Surrogate-model predictions

formula, theory, remark, work of separation [J/m²]
film of CrB-type NiB (010) on cubic SrSe (100), estimated r2SCAN+rVV10, this method failed a lab check: work of separation, 0.8
film of hexagonal YB2 (11-20) on cubic TiIr3 (111), estimated r2SCAN+rVV10, -, 3.6
film of trigonal Rb2PtC2 (10-10) on cubic YN (100), estimated r2SCAN+rVV10, -, 0.2
film of hexagonal Co (10-10) on β-ThCl4 (001), estimated r2SCAN+rVV10, this method failed a lab check: work of separation, 0.8
Pa-3 RuS2(100) on P-43m Cu3NbSe4(100), estimated r2SCAN+rVV10, -, 1.1
film of cubic Fe (100) on hexagonal Mo2GaC (0001), estimated r2SCAN+rVV10, -, 5
Im-3m Fe(100) on Pnma Ir2Si(001), estimated r2SCAN+rVV10, -, 3.8
film of trigonal HfS2 (0001) on cubic NbRuSb (110), estimated r2SCAN+rVV10, -, 1